{"compound": "LuHf2ZrN5", "space_group": "Cmc2_1", "system": "O on the N site, growth conditions giving the lowest defect formation energy", "method": "ML-r2SCAN with HSE06 band edges", "remark": "further charges may be stable", "charge-state +1 formation energy (E_F at the VB maximum) [eV]": -1.53}
{"compound": "Zn2NiPtN", "space_group": "P-4", "method": "ML-r²SCAN", "ρλ product along the best axis [×10⁻¹⁶ Ω m²]": 12.2}
{"compound": "Ag2PdO3", "space_group": "Cm", "method": "ML-r²SCAN", "vibrational Helmholtz free energy at 200 K [meV atom⁻¹]": 31.3}
{"compound": "Sr2In2Sn", "space_group": "P4/mbm", "method": "ML-r²SCAN", "imaginary part of the interband dielectric function at 5 eV": 4.21}
{"compound": "BeGa4SeO6", "space_group": "Cm", "method": "ML-r2SCAN+rVV10 and r2SCAN", "13 component of the elastic stiffness tensor in Voigt notation [GPa]": 81}
{"compound": "InSiP3", "space_group": "P-31m", "system": "H interstitial defect, growth conditions giving the lowest defect formation energy", "method": "ML-r2SCAN+rVV10 with HSE06 band edges", "remark": "further charges may be stable", "charge-state -1 formation energy (E_F at the VB maximum) [eV]": 2.06}
{"compound": "SrZrCu2O5", "space_group": "P21/c", "system": "at 300 K", "method": "ML-r²SCAN", "lattice thermal diffusivity [mm²/s]": 1.40}
{"compound": "Mo2Ru", "space_group": "I4/mmm", "method": "ML-r²SCAN", "lightness (L*)": 84.1}